Estimates, from a fitted model

Table. ML-estimated lattice thermal conductivity [W m⁻¹ K⁻¹].
Ba5Al4Bi5 is 1.3
PGeTe3 is 1.0
LaAg0.582Cu0.388Sb2 (space group P4/nmm) is 2.1
TbP2Ag (space group P4/nmm, #129) is 3.6
YbCd2Si2 is 3.1
CuCdInS3 is 3.8
GaAgHg2Te4 (space group I-42m) is 0.66
NbGeNi2 is 2.4
CrGe2 is 3.5
Cu0.0068Ag0.0032Bi2Te2S is 0.9
Zr5ZnP3 is 7.7
Y2SnP (space group Cmcm, #63) is 5.5
Ba5Al2Sb6 is 0.79
Pb0.35O0.35Sc0.009In0.291Te is 0.78
BaNi2Sb2 is 2.4
La0.89Ni0.2Fe3.8Sb12.02 is 1.4
LiRhAs is 3.9
ZrMnAg2Te4 is 0.68
Ca3Al2P4 (space group C2/c, #15) is 2.4
Al0.5In0.5As is 14
GdNi0.684Pd0.036Bi1.91 is 1.6
Ce3YGe3 is 1.9
FVFe2 is 11
Ga3AsSe2 is 11
Cs0.81CoAs0.2Sb0.8 is 1.5
CrSeTe is 4.3
SiCu3In is 1.8
ZnBa(PtSb)2 is 2.1
Sr3SiS is 1.3
RuSb2O is 4.7
BaCd5Sb4 is 0.69
CoSi0.95Sn0.05 (space group P213, #198) is 8